Be/Ga2AsP (001) metal-semiconductor junction; ML-r²SCAN; interfacial energy γ 1.61 J m-2
Cu2Co3IrSi4 in P-4m2; ML-r²SCAN; bare plasma frequency ωpl 4.06 eV
AlxGa1−xP (x = 0.3125)–Si heterointerface, pseudomorphic on GaP(001); ML-HSE06 + spin-orbit coupling (remark: this method failed a lab check); VBM of Al0.3125Ga0.6875P relative to Si -0.35 eV
magnesium chromium fluoride MgCrF5 in Immm, orthorhombic; ML-r2SCAN+U; effective mass of holes 10.6 m₀
amorphous Ge17Se77Te6; ML-HSE06 (remark: a learned potential made the glass); predicted bandgap energy with band tails omitted 2.20 eV
CdxMg1−xTe (x = 0.25)–CdTe heterointerface, pseudomorphic on MgTe(110); ML-HSE06 + spin-orbit coupling (remark: this method failed a lab check); CBM of CdTe relative to Cd0.25Mg0.75Te -0.64 eV
Li2BeGeS4 in Pna21, orthorhombic; ML-HSE06; predicted band gap Eg 3.89 eV
cubic PbS (100) with a monoclinic PrNbO4 (110) overlayer; ML-r2SCAN+rVV10 (remark: this method failed a lab check); interfacial work of separation 0.72 J m-2
Ti2TaC3 in C2/c, (20-1) surface; ML-r²SCAN; ΔE_CH3* (r2SCAN) 0.55 eV
ThAg in Amm2; ML-r²SCAN; bare plasma frequency ωpl 3.56 eV
yttrium tin nitride Y3SnN4 in Pm-3m, cubic; ML-r²SCAN; bulk modulus B 163 GPa
Pd (001) on a B-terminated ReB2 (0001) substrate; ML-r2SCAN+rVV10 (remark: this method failed a lab check); interfacial work of separation 3.51 J m-2
AuGe2SiN4 in Fmm2, orthorhombic; ML-r²SCAN; predicted band gap Eg 0.00 eV
cubic YP (100) with a half-Heusler YNiSb (100) overlayer; ML-r2SCAN+rVV10 (remark: this method failed a lab check); interfacial work of separation 1.73 J m-2
copper lanthanum iron oxide CuLa2Fe2O7 in I4/mmm, tetragonal; ML-r2SCAN+U; predicted band gap Eg 0.91 eV
Be3MoTe6Se2 in P3m1, trigonal; ML-r2SCAN+rVV10; bulk modulus B 35.1 GPa
calcium iron rhodium oxide Ca3FeRhO6 in R-3c, rhombohedral; ML-HSE06; ε_inf 4.60
Pt (001) on a SrVO3 (110) substrate; ML-r2SCAN+rVV10 (remark: this method failed a lab check); interfacial work of separation 1.41 J m-2
InNbPt2Sn2 intermetallic in R3m, rhombohedral; ML-r²SCAN (remark: without LO-TO splitting); ω_max(Γ) 201 cm⁻¹
InAs1−xPx (x = 0.625)–AlxGa1−xAs (x = 0.0625) heterointerface, pseudomorphic on GaAs(001); ML-HSE06 + spin-orbit coupling (remark: this method failed a lab check); VBM of InAs0.375P0.625 relative to Al0.0625Ga0.9375As 0.03 eV
In0.375Ga0.625As0.1875P0.8125–HgxMg1−xS (x = 0.0625) heterointerface, pseudomorphic on AlP0.25Sb0.75(001); ML-HSE06 + spin-orbit coupling (remark: this method failed a lab check); CBM of Hg0.0625Mg0.9375S relative to In0.375Ga0.625As0.1875P0.8125 0.49 eV
lead palladium tin sulfide PbPd2SnS4 in I-42m, tetragonal; ML-r²SCAN; bulk modulus B 68 GPa
ML ZrS2/Au (110) interface; ML-r2SCAN+rVV10; unrelaxed separation energy per unit area 0.82 J m-2
Ca4Ti3SiTe4O24 in Pc; ML-HSE06; predicted band gap Eg 3.97 eV